Calculated results with some random noise added

crystal	symmetry	system	theory	remark	result
β-trisilicon tetranitride	-	Hf–B defect pair (Hf_{Si}–B_{Si})	approximate HSE06	-	(0/−) level's depth below the conduction band minimum 5.08 eV
cubic yttrium sesquioxide	Ia-3, no. 206	O–Ge defect pair (O_{i}–Ge_{Y})	approximate HSE06	-	(2+/+) level's depth below the conduction band minimum 4.83 eV
indium gallium zinc oxide (InGaZnO4)	P2/m, no. 10	O–Hf defect pair (O_{i}–Hf_{In}), an ordered alloy	approximate HSE06	-	(+/−) level's depth below the conduction band minimum 0.46 eV
monoclinic hafnium(IV) oxide	-	Ca–Ca defect pair (Ca_{Hf}–Ca_{Hf})	approximate HSE06	the host may rearrange around Ca_Hf–Ca_Hf(0); the host may rearrange around Ca_Hf–Ca_Hf(-1)	(0/−) level's depth below the conduction band minimum 4.47 eV
wurtzite aluminium nitride	P6_3mc, no. 186	Si–Ga defect pair (Si_{Al}–Ga_{Al})	approximate HSE06	-	(+/−) level's depth below the conduction band minimum 0.53 eV
bixbyite In2O3	Ia-3	Zr on In's site next to a vacancy of O	approximate HSE06	-	(3+/2+) level's depth below the conduction band minimum -0.11 eV
diamond cubic elemental silicon	-	Pt–As defect pair (Pt_{Si}–As_{Si})	approximate HSE06	-	(+/0) level's depth below the conduction band minimum 0.05 eV
hexagonal gallium mononitride	-	vacancy–Be defect pair (V_{Ga}–Be_{Ga})	approximate HSE06	Be_Ga–v_Ga(-4) may not be converged; Be_Ga–v_Ga can rearrange into a lower defect	(3−/4−) level's depth below the conduction band minimum -0.02 eV
C	Fd-3m	B on C's site next to interstitial C	approximate HSE06	-	(−/2−) level's depth below the conduction band minimum 0.53 eV
monoclinic gallium sesquioxide	-	Sn–Hf defect pair (Sn_{Ga}–Hf_{Ga})	approximate HSE06	at or just beyond a band edge in HSE06	(2+/0) level's depth below the conduction band minimum 0.33 eV
boron nitride (BN)	F-43m, no. 216	C–Be defect pair (C_{N}–Be_{B})	approximate HSE06	-	(0/−) level's depth below the conduction band minimum 4.39 eV